crystal & symmetry & case & theory & remark & result \\
\hline
non-crystalline Zn0.72P0.28OxNy (N/(N+O) = 0.44) & - & - & ML-r²SCAN+rVV10 & a learned potential made the glass & Young's modulus E 103 GPa \\
Lu2Al2TeSO4 & I4/mmm & - & an ML model of an optimally tuned hybrid with spin-orbit coupling & - & estimated band-gap energy 2.53 eV \\
Y2Ge5O11 & #111 & O interstitial & ML-hybrid DFT (HSE06) & further charges may be stable & E(+1/0) - E_VBM 1.08 eV \\
Hf4TaV7Si7 & I4cm & (100) surface & ML-DFT (r2SCAN) & - & surface energy 2.50 J m-2 \\
(101) InAuO4 surface & #88 & - & ML-r²SCAN+U & - & surface energy 1.11 J m-2 \\
largely disordered ZnZr on an a-Al2O3 substrate & - & - & ML-DFT (r2SCAN) & a learned potential made the glass & W_sep (unrelaxed) 3.12 J m-2 \\
amorphous Sn88H12 at 2.191 g/cm³ & - & - & ML-DFT (r2SCAN) & a learned potential made the glass & ε(0) 22.5 \\
CaSi2 in contact with AlGaAs2(001) & - & - & ML-r²SCAN with HSE06 band edges & this method failed a lab check & φBn 0.72 eV \\
(10-12) SrBiTaO6 surface & #163 & - & ML-DFT (r2SCAN) & - & surface energy 0.77 J m-2 \\
amorphous N42Si30Hf20Ba8 oxide & - & - & ML-r²SCAN with HSE06's shift & a learned potential made the glass; this method failed a lab check & estimated Tauc band gap 4.61 eV \\
amorphous Zn0.9Si0.1O1.1 on InGaP2 & - & - & ML-r²SCAN with hybrid band edges & a learned potential made the glass; this method failed a lab check & conduction-edge offset (insulator relative to the semiconductor) -0.14 eV \\
stannite Cu2CdGeTe4 & - & Cl in an interstitial position, growth conditions giving the lowest defect formation energy & ML-r²SCAN+rVV10 with HSE06 band edges & further charges may be stable & defect formation enthalpy with the Fermi energy at midgap 2.25 eV \\
InAlP2 & R3m & Ag on In's site, in the growth that favours it most & ML-r²SCAN with HSE06 band edges & further charges may be stable & defect formation enthalpy with the Fermi energy at midgap 1.39 eV \\
KFeO(CO3) & #62 & - & ML-r²SCAN+U & - & effective hole mass 3.4 m₀ \\
K8MgNiH12 & #136 & - & ML-DFT (r2SCAN) & - & effective hole mass 20.0 m₀ \\
ZnTe/InP heterostructure grown on InP(001) & - & - & ML-HSE06 with spin–orbit coupling & this method failed a lab check & VBM of the first layer relative to the second layer 0.55 eV \\